Estimates for ideal, clean interfaces

a HfB2(11-20)/Ni2B(101) stack was studied in estimated r2SCAN+rVV10, where its work of separation equals 4.53 J/m².
Within estimated r2SCAN+rVV10, a Mo2N(001)/V5Si3(110) stack is found to have a work of separation of 4.34 J/m².
a SrMg(100)/RuSb2(101) stack was studied in estimated r2SCAN+rVV10 (remark: this method failed a lab check: work of separation), where its work of separation equals 2.14 J/m².
the Tl(0001)/Al2SiO5(001) (andalusite structure) interface was studied in estimated r2SCAN+rVV10 (remark: this method failed a lab check: a work of adhesion's change between two substrates), where its work of separation equals 0.51 J/m².
Within estimated r2SCAN+rVV10, a TiSi2(010) (Cmcm)/RuAl(111) stack is found to have a work of separation of 5.7 J/m².
Within estimated r2SCAN+rVV10, R-3m MoB2(01-12) on Im-3m V(110) is found to have a work of separation of 5.52 J/m².
a Pt2Si3(10-10)/hexagonal YSi2(10-10) stack was studied in estimated r2SCAN+rVV10, where its work of separation equals 1.92 J/m².
Within estimated r2SCAN+rVV10, an YPt3(111)/Ti3AlN(110) stack is found to have a work of separation of 4.31 J/m².
Within estimated r2SCAN+rVV10, a Ge(110)/BeS(110) stack is found to have a work of separation of 0.66 J/m².
Within estimated r2SCAN+rVV10, a Ca3PN(100)/PbTe(100) stack is found to have a work of separation of 1.08 J/m².
Within estimated r2SCAN+rVV10, the Sr(001)/TiSi(210) (FeB structure) interface (remark: this method has passed no lab check, and failed one on pairs that react) is found to have a work of separation of 1.53 J/m².
Within estimated r2SCAN+rVV10, a Nb(110)/Mo(111) stack is found to have a work of separation of 4.44 J/m².
a VH2(111)/Pt(110) stack was studied in estimated r2SCAN+rVV10, where its work of separation equals 3.38 J/m².
Within estimated r2SCAN+rVV10, a ScPt3(100)/ZnP2(001) stack (remark: this method failed a lab check: work of separation) is found to have a work of separation of 2.28 J/m².
P-6m2 ZrTe(10-11) on P4/mmm NbIr(101) was studied in estimated r2SCAN+rVV10, where its work of separation equals 3.03 J/m².
Within estimated r2SCAN+rVV10, a La2Pd2O5(110)/Sr3P2O8(0001) stack is found to have a work of separation of 1.15 J/m².